Neural-network predictions for materials that may not exist (not first-principles results).

Task: estimate the ML model of a learned potential result for Ge₄₂Te₅₈ glass.
Answer: density 5.45 g/cm3

Task: estimate the ML-r²SCAN+rVV10 with HSE06 band edges result for Bi(0001) on a GaPO₄(011̄2) substrate.
Answer: Ec − EF at the interface 2.19 eV

Task: estimate the ML-r²SCAN with HSE06 band edges result for a Sc₅Si₃ contact to Si(111), with segregated Er (remark: this method failed a lab check; 4f levels left out).
Answer: Ec − EF at the interface 0.15 eV

Task: estimate the ML-r²SCAN+U and HSE06 result for Mn2Al4Si5O18 (space group Cccm).
Answer: ε_inf 2.38

Task: estimate the ML-DFT (r2SCAN) result for monoclinic Sr₅LaAlHf₃Si₂O₁₈ (space group C2) (remark: without LO-TO splitting).
Answer: ω_max(Γ) 963 cm^-1

Q: What does ML-HSE06+SOC give for the junction between CdSe and Zn₀.₃₇₅Mg₀.₆₂₅Se₀.₃₇₅Te₀.₆₂₅, strained to InP (001) (remark: this method failed a lab check)?
A: The valence band step from the second layer to the first layer is -0.33 eV.

Q: What does ML-PBE0 give for Cs2Rb3LiTa2O8 (space group P1)?
A: The ε_inf is 2.52.

Q: What does ML-DFT (r2SCAN) give for monoclinic Ba₃Al₅Ga₄Ir₂ intermetallic (space group C2/m)?
A: The Drude plasma frequency is 2.90 eV.

Q: What does ML-DFT (r2SCAN) give for rhombohedral barium cadmium mercury telluride (Ba₅Cd₂Hg₃Te₁₀) (space group R3̄m)?
A: The ε∞ (r2SCAN) is 7.34.

Q: What does ML-DFT (r2SCAN) give for tetragonal NbNi₃BiPd intermetallic (space group I4mm)?
A: The plasma energy ħω_p (r2SCAN) is 3.23 eV.

Task: estimate the ML-DFT (r2SCAN) result for monoclinic Sr₂Al₄Zn₅Hg₂S₁₅ (space group C2).
Answer: predicted band gap 2.42 eV

Task: estimate the ML-DFT (r2SCAN) result for rhombohedral La₂Sc₆Ti₇TaO₂₄ (space group R3̄).
Answer: bulk modulus B0 191 GPa

Q: What does ML-r²SCAN with HSE06 band edges give for a Rh₂P contact to α-Ga₂O₃(0001) (remark: this method failed a lab check)?
A: The Ec − EF at the interface is 1.66 eV.

Q: What does ML-DFT (r2SCAN) give for tetragonal platinum copper germanide (Pt₄Cu₃Ge) (space group I4/mmm)?
A: The predicted band gap is 0.00 eV.

Task: estimate the ML-DFT (r2SCAN) result for a dilute Ag impurity in hexagonal Al (space group P6₃/mmc).
Answer: E_sol relative to the pure solute element 0.28 eV

Task: estimate the ML-DFT (r2SCAN) result for the (001) surface of orthorhombic magnesium manganese sulfide (Mg₆MnS₈) (space group Cmcm).
Answer: surface energy σ 0.47 J m⁻²